Neural-network predictions for materials that may not exist (not simulated directly)

## Hf5Sn2C3 (R-3m), (01-15) surface
ML-DFT (r2SCAN) results
surface energy γ: 2.0 J/m^2

## monolayer PdSe2 on Ir(100)
ML-r2SCAN+rVV10 results
Wad (unrelaxed): 3.4 J/m^2

## Ho₈Bi₃S₅ (P6̄m2)
ML-DFT (r2SCAN) results
remark: without LO-TO splitting
highest phonon wavenumber at q = 0 (without LO–TO splitting): 294 cm-1

## P21/c CaTiSiO5(100) on Cmc21 Bi2GeO5(110), fit 2
ML-r2SCAN+rVV10 with HSE06 band edges results
valence-band edge of CaTiSiO₅ above that of Bi₂GeO₅: -1.2 eV

## Y₄AlSe₂(112̄6) slab (R3̄m)
ML-DFT (r2SCAN) results
surface energy γ: 0.8 J/m^2

## Na2CaNpS4 (P2/m)
ML-r2SCAN+rVV10 results
formation enthalpy: -1.9 eV/atom

## Ir₆Ge(112̄2) slab (P6₃/mmc)
ML-r2SCAN+rVV10 results
work function: 5.2 eV

## Li₉Ta₄Ag₃Se₁₆ (P1̄)
ML-r2SCAN and r2SCAN+rVV10 results
static dielectric constant ε0: 8

## cubic Ge(110) covered by cubic HfPdSn(100), lattice match 2
ML-r2SCAN+rVV10 with HSE06 band edges results
valence-band edge of HfPdSn above that of Ge: -0.4 eV

## CuScAuSiTe₄ (I4̄)
ML-DFT (r2SCAN) results
formation enthalpy: -0.4 eV/atom

## Pr6MnBiAs (P-31m)
ML-DFT (r2SCAN) results
bulk elastic modulus: 44 GPa

## Re(0001)/BaO-ended BaZrO₃(001) interface
ML-r2SCAN+rVV10 with HSE06 band edges results
Schottky barrier height for electrons: 1.5 eV